Estimates, from a fitted model

Columns: ML-estimated hardness [gigapascals]; ML-estimated bulk modulus [gigapascals]; ML-estimated highest Raman-active frequency [cm⁻¹]
Ti0.24Nb0.017V0.153Zr0.17Mn0.17Co0.17Fe0.08 (P63/mmc, no. 194) = 7.3 145 330
Ag3B0.1As0.9S3 = 1.06 29.1 450
Al0.22GdSi1.78 = 5.6 89 420
Sr2SnGe2 = 2.65 42.8 210
Ca3Ir4In4 = 4.88 103 250
Re5Ge3 = 9.9 246 300
CrVCoNi = 3.64 193 280
AgSe4Sn (P2/c, no. 13) = 1.30 38.4 240
Sr12Be17O29 = 7.6 111 980
YPd2Ge2 (I4/mmm, no. 139) = 3.68 122 260
CeGa8SiAu4 = 4.17 102 290
NbBMoW = 17.2 297 530
Fe0.41Pd0.59 = 2.95 179 250
Mo8PdSe2 = 6.9 210 300
Nd3B5O12 = 10.2 150 1300
Li1.99Na0.01Zn0.9Fe0.1GeS4 = 3.01 49.6 440